Estimated by a model fitted to DFT

formula  space group  system  theory  remark  result
wurtzite gallium nitride  P6$_{3}$mc, No. 186  chromium–chlorine complex (Cr$_{i}$–Cl$_{i}$)  ML-predicted HSE06 hybrid DFT  shallow levels aren't counted  (3+/2+) defect level above the top of the valence band 1.05 eV
4H-silicon carbide  -  boron–arsenic complex (B$_{Si}$–As$_{C}$)  surrogate HSE06 hybrid DFT  -  pairing energy (positive = bound) for E$_{F}$ at midgap 1.58 eV
ferroelectric orthorhombic hafnia  -  silicon–bromine complex (Si$_{O}$–Br$_{O}$)  ML-predicted HSE06 hybrid DFT  -  pairing energy (positive = bound) for (Br$_{O}$-Si$_{O}$)$^{3-}$ formed from Br$_{O}^{-}$ + Si$_{O}^{2-}$ 0.61 eV
monoclinic zirconium dioxide  P2$_{1}$/c, No. 14  beryllium–titanium complex (Be$_{i}$–Ti$_{Zr}$)  ML-estimated HSE06 hybrid DFT  shallow levels aren't counted  (2+/+) defect level above the top of the valence band 3.1 eV
alpha-Al2O3  R-3c  Mg on Al's site next to Te on O's site  ML-HSE06 hybrid DFT  -  pairing energy (positive = bound) for (Mg$_{Al}$-Te$_{O}$)$^{5+}$ formed from Mg$_{Al}^{+}$ + Te$_{O}^{4+}$ 2.61 eV
HfSiO4  I41/amd  vacancy of Hf next to interstitial Be  ML-HSE06 hybrid DFT  -  pairing energy (positive = bound) for E$_{F}$ at the VBM 0.55 eV
diamond-cubic silicon  Fd-3m, No. 227  Au$_{i}$ diffusion, q = -1  estimated r2SCAN meta-GGA  -  migration barrier 0.66 eV
wurtzite aluminum nitride  P6$_{3}$mc, No. 186  iron–oxygen complex (Fe$_{i}$–O$_{N}$)  surrogate HSE06 hybrid DFT  -  pairing energy (positive = bound) for (O$_{N}$-Fe$_{i}$)$^{3+}$ formed from O$_{N}^{+}$ + Fe$_{i}^{2+}$ -1.48 eV
α-quartz silica  P3$_{2}$21, No. 154  sodium–copper complex (Na$_{i}$–Cu$_{i}$)  ML-estimated HSE06 hybrid DFT  -  pairing energy (positive = bound) for (Cu$_{i}$-Na$_{i}$)$^{2+}$ formed from Cu$_{i}^{+}$ + Na$_{i}^{+}$ -0.97 eV
molybdenite (molybdenum disulphide)  P6$_{3}$/mmc, No. 194  tellurium–phosphorus complex (Te$_{S}$–P$_{S}$)  surrogate HSE06 hybrid DFT  -  pairing energy (positive = bound) for (P$_{S}$-Te$_{S}$)$^{-}$ formed from P$_{S}^{-}$ + Te$_{S}^{0}$ 0 eV
zincite (zinc oxide)  -  vacancy–manganese complex (V$_{Zn}$–Mn$_{Zn}$)  ML-estimated HSE06 hybrid DFT  -  pairing energy (positive = bound) for neutral pair from neutral constituents 1.5 eV
wurtzite beryllium oxide  P6$_{3}$mc, No. 186  scandium–scandium complex (Sc$_{Be}$–Sc$_{Be}$)  estimated HSE06 hybrid DFT  shallow levels aren't counted  (2+/0) defect level above the top of the valence band 6.48 eV